Crystal	Space group	Functional	Result
Y₂RhIr₃Cd₄	P-4m2	ML-DFT (r2SCAN)	interband contribution to ε2 at 1 eV 35.2
Mg₃NbGa₃	C2/m	ML-DFT (r2SCAN)	volume per atom 19.1 Å³/atom
SrSe₂O₆	Cmcm	ML-DFT (r2SCAN)	phonon free energy at 298 K 33 meV/atom
Ba₈MoTe₇O₃₂	P222₁	ML-r2SCANh	volume per atom 15.8 Å³/atom